Machine-learning estimates, not calculations

Calculations on AcH2(111) [Fm-3m]/SrMg2N2(0001) [P-3m1] with ML-predicted r2SCAN+rVV10 (remark: this method failed a lab check: work of separation) yield a work of separation per unit area of 0.79 J/m². Calculations on LaSeF(10-10) [P63/mmc]/CaMg2N2(0001) [P-3m1] with ML-predicted r2SCAN+rVV10 yield a work of separation per unit area of 0.45 J/m². Calculations on Ti(10-11) [P63/mmc]/HfMo2(110) [Fd-3m] with ML-predicted r2SCAN+rVV10 yield a work of separation per unit area of 4.63 J/m². Calculations on Lu2WO6(101) [P2/c]/YTaO4(001) [P2/c] with ML-predicted r2SCAN+rVV10 yield a work of separation per unit area of 2.33 J/m². With ML-predicted r2SCAN+rVV10, we obtain for TaTe4(110) [P4/mcc]/Gd2BiO2(101) [I4/mmm] a work of separation per unit area of 0.69 J/m². Calculations on I-4 ZnGa2Te4(001) on P63/mmc InGaO3(11-20) with ML-predicted r2SCAN+rVV10 yield a work of separation per unit area of 1.28 J/m². With ML-predicted r2SCAN+rVV10, we obtain for ScPt3(100) [Pm-3m]/AgCuS(110) [Cmcm] (remark: this method failed a lab check: work of separation) a work of separation per unit area of 2.3 J/m². With ML-predicted r2SCAN+rVV10, we obtain for P4/mmm TiAl(110) on Fm-3m BaO(100) (remark: this method failed a lab check: work of separation) a work of separation per unit area of 1.68 J/m². With ML-predicted r2SCAN+rVV10, we obtain for Tl(0001) on Li3PO4(010) (lithiophosphate structure) (remark: this method failed a lab check: a work of adhesion's change between two substrates) an interface separation energy of 0.36 J/m². Calculations on Ti3InN(110) [Pm-3m]/VRh3(110) [Pm-3m] with ML-predicted r2SCAN+rVV10 yield a work of separation per unit area of 5.5 J/m². With ML-predicted r2SCAN+rVV10, we obtain for P63/mmc PtSn(10-11) on Pnma PtSi(100) a work of separation per unit area of 2.59 J/m². With ML-predicted r2SCAN+rVV10, we obtain for K3OI(110) [Pm-3m]/Cu2O(110) [Pn-3m] a work of separation per unit area of 1.29 J/m². With ML-predicted r2SCAN+rVV10, we obtain for Im-3m Na(110) on P4/mbm Nb3B2(111) a work of separation per unit area of 1.57 J/m². Calculations on FeNi3(111) [Pm-3m]/WSe2(0001) [P63/mmc] with ML-predicted r2SCAN+rVV10 (remark: this method failed a lab check: work of separation) yield a work of separation per unit area of 1.11 J/m². Calculations on GeF2(011) [P212121]/InSb(110) [F-43m] with ML-predicted r2SCAN+rVV10 yield a work of separation per unit area of 0.25 J/m². With ML-predicted r2SCAN+rVV10, we obtain for Fm-3m Cu(111) on Imma Ca3GeO(011) (remark: this method failed a lab check: work of separation) a work of separation per unit area of 2.16 J/m². With ML-predicted r2SCAN+rVV10, we obtain for P6422 TaSi2(10-10) on P6222 TaGe2(10-10) a work of separation per unit area of 3.96 J/m². With ML-predicted r2SCAN+rVV10, we obtain for Nb5Se4(110) [I4/m]/Ga2O3(100) [C2/m] (remark: this method failed a lab check: work of separation) a work of separation per unit area of 0.51 J/m². With ML-predicted r2SCAN+rVV10, we obtain for Pd(110) [Fm-3m]/Pt3Si(110) [C2/m] a work of separation per unit area of 3.51 J/m². With ML-predicted r2SCAN+rVV10, we obtain for Be(10-10) [P63/mmc]/TbMg(111) [Pm-3m] a work of separation per unit area of 2.23 J/m². With ML-predicted r2SCAN+rVV10, we obtain for the Ce(001)/tugarinovite-structured MoO2(−101) interface (remark: this method has passed no lab check, and failed one on pairs that react) an interface separation energy of 3.57 J/m². Calculations on the V(110)/Si-terminated 312 MAX-structured Ti3SiC2(0001) interface with ML-predicted r2SCAN+rVV10 (remark: this method has passed no lab check, and failed one on pairs that react) yield an interface separation energy of 4.97 J/m². With ML-predicted r2SCAN+rVV10, we obtain for ZrRh3(110) [Pm-3m]/YGe3(010) [Cmcm] a work of separation per unit area of 4.42 J/m². Calculations on Pnma Pt2Ge3(100) on Pnma PtGe(001) with ML-predicted r2SCAN+rVV10 yield a work of separation per unit area of 2.33 J/m².